Surrogate-model predictions

Compound; Symmetry; Case; Theory; Migration barrier [eV]
HfO2; No. 29; W diffusing interstitially, polar orthorhombic, 4+ charge state; ML-DFT-r2SCAN; 2.7
GaP; F-43m; Zr migration by the interstitial mechanism, zinc-blende, charge +1; estimated DFT-r2SCAN; 1.99
Ga2O3; No. 12; Si diffusing interstitially, β-phase, 2+ charge state; ML-DFT-r2SCAN; 0.97
LaAlO3; R-3c; Sn migration by the interstitial mechanism, rhombohedral, charge 0; surrogate DFT-r2SCAN; 1.06
Rh; Fm-3m; Cd migration by the vacancy mechanism, fcc, on Rh's site, paired with a vacancy of Rh; surrogate DFT-r2SCAN; 1.9
YF3; No. 62; Au diffusing interstitially, orthorhombic, 2+ charge state; ML-DFT-r2SCAN; 1.59
MoS2; No. 194; Be diffusing interstitially, bulk 2H, neutral charge state; ML-predicted DFT-HSE06; 0.93
GaAs; F-43m; Fe migration by the interstitial mechanism, zinc-blende, charge 0; ML-DFT-HSE06; 0.53
WSe2; No. 194; La diffusing interstitially, bulk 2H, 3+ charge state; ML-DFT-HSE06; 1.6
ZnTe; F-43m; Cr migration by the interstitial mechanism, zinc-blende, charge +1; estimated DFT-r2SCAN; 0.51
Sc2O3; No. 206; Mn diffusing interstitially, bixbyite, 2+ charge state; ML-predicted DFT-HSE06; 1.12
MgO; No. 225; Pt diffusing interstitially, rock-salt, neutral charge state; estimated DFT-r2SCAN; 0.75
CaF2; No. 225; migration of the Ni_Ca–V_Ca pair, fluorite-type, neutral charge state; ML-estimated DFT-HSE06; 2.14
ZnSe; No. 216; Cr diffusing interstitially, zinc-blende, 1+ charge state; estimated DFT-r2SCAN; 0.56
Al2O3; No. 167; Cr diffusing interstitially, corundum, 2+ charge state; estimated DFT-HSE06; 3.74
BN; No. 216; Bi diffusing interstitially, zinc-blende, 1+ charge state; ML-estimated DFT-r2SCAN; 2.67